{"compound": "amorphous Ge60Y27Al13 oxide", "method": "ML-r2SCAN", "remark": "a learned potential made the glass", "static dielectric constant": 10.7}
{"compound": "amorphous Al69Zr16Hf10Co5 oxide", "method": "ML-r2SCAN", "remark": "a learned potential made the glass", "static dielectric constant": 12.2}
{"compound": "amorphous Ge43Te42Se15", "method": "ML-r2SCAN", "remark": "a learned potential made the glass", "static dielectric constant": 25.3}
{"compound": "amorphous Si48P32Ti20 oxide", "method": "ML-r2SCAN", "remark": "a learned potential made the glass", "static dielectric constant": 5.92}
{"compound": "amorphous B60La40 oxide", "method": "ML-r2SCAN", "remark": "a learned potential made the glass", "static dielectric constant": 12.8}
{"compound": "(Al2O3)0.704(TiO2)0.261(Ta2O5)0.035 glass", "method": "ML-r2SCAN", "remark": "a learned potential made the glass", "static dielectric constant": 11.1}
{"compound": "amorphous Ta46Co43Ti11 oxide", "method": "ML-r2SCAN", "remark": "a learned potential made the glass", "static dielectric constant": 17.7}
{"compound": "amorphous Zn53Ge24Sn23 oxide", "method": "ML-r2SCAN", "remark": "a learned potential made the glass", "static dielectric constant": 12.5}
{"compound": "Al0.95Sr0.05O0.8N0.45 glass", "method": "ML-r2SCAN", "remark": "a learned potential made the glass", "static dielectric constant": 9.4}
{"compound": "amorphous Mo64Y36 oxide", "method": "ML-r2SCAN", "remark": "a learned potential made the glass", "static dielectric constant": 14.4}
{"compound": "(HfO2)0.613(SiO2)0.28(Al2O3)0.075(ZrO2)0.032 glass", "method": "ML-r2SCAN", "remark": "a learned potential made the glass", "static dielectric constant": 12.6}
{"compound": "Si0.95Zr0.05O0.858N0.761 glass", "method": "ML-r2SCAN", "remark": "a learned potential made the glass", "static dielectric constant": 6.62}
{"compound": "(ZnO)0.78(Ga2O3)0.146(P2O5)0.073 glass", "method": "ML-r2SCAN", "remark": "a learned potential made the glass", "static dielectric constant": 10.9}
{"compound": "(Ta2O5)0.57(Al2O3)0.28(In2O3)0.15 glass", "method": "ML-r2SCAN", "remark": "a learned potential made the glass", "static dielectric constant": 14.6}
{"compound": "amorphous Si14As20Ge12Te54", "method": "ML-r2SCAN", "remark": "a learned potential made the glass", "static dielectric constant": 16.8}
{"compound": "amorphous Ta81Ti19 oxide", "method": "ML-r2SCAN", "remark": "a learned potential made the glass", "static dielectric constant": 20.7}
{"compound": "Si0.59Al0.41O1.072N0.482 glass", "method": "ML-r2SCAN", "remark": "a learned potential made the glass", "static dielectric constant": 7.07}
{"compound": "amorphous Ti46Te34La20 oxide", "method": "ML-r2SCAN", "remark": "a learned potential made the glass", "static dielectric constant": 24.0}
{"compound": "amorphous Ti48Si45Lu7 oxide", "method": "ML-r2SCAN", "remark": "a learned potential made the glass", "static dielectric constant": 10.7}
{"compound": "(Al2O3)0.312(BaO)0.361(HfO2)0.25(B2O3)0.076 glass", "method": "ML-r2SCAN", "remark": "a learned potential made the glass", "static dielectric constant": 10.9}
{"compound": "Si0.6Sr0.4O0.783N0.544 glass", "method": "ML-r2SCAN", "remark": "a learned potential made the glass", "static dielectric constant": 10.2}
{"compound": "La0.48Si0.41Al0.11O0.906N0.532 glass", "method": "ML-r2SCAN", "remark": "a learned potential made the glass", "static dielectric constant": 17.5}
{"compound": "amorphous Al64Ca14B14Fe8 oxide", "method": "ML-r2SCAN", "remark": "a learned potential made the glass", "static dielectric constant": 8.6}
{"compound": "(SiO2)0.534(HfO2)0.33(La2O3)0.136 glass", "method": "ML-r2SCAN", "remark": "a learned potential made the glass", "static dielectric constant": 11.9}
{"compound": "amorphous Ta70Sr13Hf12Sc5 oxide", "method": "ML-r2SCAN", "remark": "a learned potential made the glass", "static dielectric constant": 17.8}
{"compound": "amorphous Ni86Hf8Ta6 oxide", "method": "ML-r2SCAN", "remark": "a learned potential made the glass", "static dielectric constant": 13.9}
{"compound": "Ga9As10Se81 glass", "method": "ML-r2SCAN", "remark": "a learned potential made the glass", "static dielectric constant": 10.4}
{"compound": "(K2O)0.31(SiO2)0.524(B2O3)0.069(GeO2)0.097 glass", "method": "ML-r2SCAN", "remark": "a learned potential made the glass", "static dielectric constant": 6.16}
{"compound": "Y20Nb6Si74 glass (mass density 2.484 g cm⁻³)", "method": "ML-r2SCAN", "remark": "a learned potential made the glass", "static dielectric constant": 19.0}
{"compound": "(ZnO)0.7(SnO2)0.22(WO3)0.08 glass", "method": "ML-r2SCAN", "remark": "a learned potential made the glass", "static dielectric constant": 14.9}
{"compound": "amorphous Si55Zr24Al15La6 oxide", "method": "ML-r2SCAN", "remark": "a learned potential made the glass", "static dielectric constant": 8.4}
{"compound": "amorphous Al96Si4 oxynitride with 42% N", "method": "ML-r2SCAN", "remark": "a learned potential made the glass", "static dielectric constant": 9.3}